Estimated by a model fitted to DFT

ML-r2SCAN+rVV10 predicts that cubic CdS (100) on top of cubic CuI (100) has a work of separation of 1.2 J/m2.

ML-r2SCAN+rVV10 gives Lu (0001) on top of Mg2SiO4 (100) (remark: this method failed a lab check: work of separation) a work of separation of 1.5 J/m2.

ML-r2SCAN+rVV10 gives TiRu (110) on top of PtS2 (0001) (remark: this method failed a lab check: work of separation) a work of separation of 2.5 J/m2.

ML-r2SCAN+rVV10 gives Fm-3m K2Pt(111) on P63mc CdBr2(0001) a work of separation of 0.2 J/m2.

ML-r2SCAN+rVV10 predicts that Fm-3m NbC(100) on Fm-3m Co2FeAl(100) has a work of separation of 3.2 J/m2.

ML-r2SCAN+rVV10 gives Ta2AlC (0001) on top of Ti3O (10-11) a work of separation of 4.5 J/m2.

ML-r2SCAN+rVV10 predicts that MgB9N (01-15) on top of FeAs2 (010) has a work of separation of 2.2 J/m2.

ML-r2SCAN+rVV10 gives Fm-3m K2SnCl6(100) on Fddd Ag2SeO4(001) a work of separation of 0.4 J/m2.

ML-r2SCAN+rVV10 predicts that TeO3 (01-12) on top of ferroelectric orthorhombic ZrO2 (100) has a work of separation of 2.6 J/m2.

ML-r2SCAN+rVV10 predicts that HgIn (10-14) on top of TiB (001) has a work of separation of 2.4 J/m2.

ML-r2SCAN+rVV10 predicts that Pd20Te7 (01-12) on top of Be (10-11) has a work of separation of 2.9 J/m2.

ML-r2SCAN+rVV10 gives TaNi3 (100) on top of Mo5Si3 (110) a work of separation of 4.5 J/m2.

ML-r2SCAN+rVV10 gives ThTe (110) on top of perovskite CaSnO3 (001) (remark: this method failed a lab check: work of separation) a work of separation of 4 J/m2.

ML-r2SCAN+rVV10 gives R3m NiS(11-20) on P4/nmm LaOF(001) (remark: this method failed a lab check: work of separation) a work of separation of 0.7 J/m2.

ML-r2SCAN+rVV10 gives 4H SiC(10-10) on I41/a SrAu2O4(100) a work of separation of 4.2 J/m2.

ML-r2SCAN+rVV10 predicts that P-3m1 SnS2(0001) on P-3m1 MgCl2(0001) has a work of separation of 0.2 J/m2.

ML-r2SCAN+rVV10 gives NbFeSb (110) on top of InSe (0001) (P6_3/mmc) a work of separation of 0.8 J/m2.

ML-r2SCAN+rVV10 gives Cmcm TiSi2(021) on Fm-3m Pb(100) a work of separation of 1.3 J/m2.

ML-r2SCAN+rVV10 gives Fm-3m Rb2Se(110) on P63/mmc LiO(0001) a work of separation of 1 J/m2.

ML-r2SCAN+rVV10 predicts that Mo2B (101) on top of Ta5B6 (010) has a work of separation of 5.9 J/m2.

ML-r2SCAN+rVV10 predicts that NbIr3 (100) on top of NbRu (101) has a work of separation of 5.5 J/m2.

ML-r2SCAN+rVV10 predicts that ScPt3 (111) on top of LiO (10-12) (remark: this method failed a lab check: work of separation) has a work of separation of 2.3 J/m2.

ML-r2SCAN+rVV10 gives Im-3m Ir3Ge7(100) on F-43m CuI(100) (remark: this method failed a lab check: work of separation) a work of separation of 1 J/m2.

ML-r2SCAN+rVV10 gives Ca2Sn (001) on top of MgTe (11-20) a work of separation of 0.8 J/m2.

ML-r2SCAN+rVV10 predicts that cubic NbN (100) on top of PtAl (100) has a work of separation of 1.8 J/m2.

ML-r2SCAN+rVV10 predicts that YN (100) on top of monoclinic BiVO4 (010) has a work of separation of 1.4 J/m2.

ML-r2SCAN+rVV10 gives ScAl3 (111) on top of ScAl3N4 (010) [wurtzite (11-20)] (remark: this method failed a lab check: work of separation) a work of separation of 1.8 J/m2.

ML-r2SCAN+rVV10 gives TaSi2 (0001) on top of WN (10-10) a work of separation of 2.5 J/m2.

ML-r2SCAN+rVV10 gives TaP (101) on top of Hf3Si2 (111) a work of separation of 3.9 J/m2.

ML-r2SCAN+rVV10 predicts that NbGe2 (0001) on top of Pt3Si (11-1) has a work of separation of 3.3 J/m2.

ML-r2SCAN+rVV10 gives Cmcm NiB(111) on P63/mcm Hf5Ge3(0001) a work of separation of 3.2 J/m2.

ML-r2SCAN+rVV10 predicts that CaAg (001) on top of WC (10-11) has a work of separation of 2.4 J/m2.